Surrogate-model predictions

Crystal & Space group & Case & Theory & Result \\
\hline
SiC (silicon carbide) & P6₃mc & interstitial tungsten (Wᵢ) diffusion, 4H, q = +1 & estimated DFT-r2SCAN & migration barrier 2.51 eV \\
baddeleyite-type hafnium oxide & - & substitutional aluminum on the hafnium site complexed with an oxygen self-interstitial & estimated DFT-HSE06 & pair binding energy for Al_Hf′ + Oᵢ• → (Al_Hf–Oᵢ)× (isolated defects minus complex) 1.2 eV \\